We used a machine-learned model to estimate what the named method would give for every value below; these are not calculations or measurements. Some random noise has been added.

The table lists the ML-predicted HSE06 hybrid DFT cluster binding energy (isolated neutral vacancy and dopants minus the neutral cluster) for a vacant site bordered by one In and two Te in substitutional positions in diamond cubic elemental silicon as 7.4 eV.
For the Naᵢ–Mn_Si center in zinc-blende SiGe (an ordered alloy), the ML-predicted HSE06 hybrid DFT complex binding energy (energy released on pairing) for neutral pair from neutral constituents is 1.7 eV.
For the attachment energy (one extra neutral interstitial joining a neutral cluster, positive if bound) of a vacancy decorated with two In on adjacent substitutional sites in diamond-cubic germanium after capturing an extra Al atom between lattice sites, ML-predicted HSE06 hybrid DFT yields 3.5 eV.
In this work, the sequential binding energy (energy with which the preformed neutral cluster holds one further neutral interstitial) for the dopant-decorated vacancy AlV in Si after capturing interstitial Pt at the ML-predicted HSE06 hybrid DFT level is 4.1 eV.
The table lists the ML-predicted HSE06 hybrid DFT total cluster binding energy for a vacancy whose nearest neighbours include one Ga and three B in Ge (remark: all defects neutral) as 0.8 eV.
In ML-predicted HSE06 hybrid DFT, the binding energy (positive if they attract) (between neutral defects) associated with the N-O pair (N_{i}–O_{i}) in zinc blende Si0.5Ge0.5 (ordered alloy phase) is about 1.3 eV.
We report the ML-predicted HSE06 hybrid DFT complex binding energy (energy released on pairing) for neutral defects for cadmium at the silicon position paired with hydrogen at the silicon position in zinc-blende Si₀.₅Ge₀.₅ (F-43m, ordered alloy) as 1.05 eV.
ML-predicted HSE06 hybrid DFT pair binding energy (neutral pair from neutral constituents, energy cost of separating the pair) for F on Si's site next to interstitial Ni in diamond cubic Si (Fd-3m): about 2.14 eV.
Here the complex binding energy for neutral defects (energy released on pairing) for substitutional Sb on the Ge site adjacent to substitutional Sn on the Si site (Sb(Ge)–Sn(Si)) in zinc-blende SiGe (chemically ordered alloy) is given by ML-predicted HSE06 hybrid DFT as 0.7 eV.
Going by ML-predicted HSE06 hybrid DFT, the binding energy E_b for neutral defects (> 0 is attractive) for the silver-chlorine pair (Ag_i–Cl_i) in diamond-cubic germanium should be about 1.3 eV.
The ML-predicted HSE06 hybrid DFT data give the binding energy (positive if they attract) (between neutral defects) for a zirconium–lithium defect pair (Zr_i–Li_Ge) in α-Ge as 2.32 eV.
Property: total complex binding energy (summed formation energies of the neutral constituents minus that of the neutral cluster); system: a cluster of two S and one Mg substituted next to a vacancy in diamond cubic elemental silicon; ML-predicted HSE06 hybrid DFT value: 7.8 eV.
Our ML-predicted HSE06 hybrid DFT estimate of the complex binding energy (isolated defects minus complex) for neutral defects for the Ga_Si–N_i center in zinc-blende Si0.5Ge0.5 (F-43m, #216, an ordered alloy) is 0.9 eV.
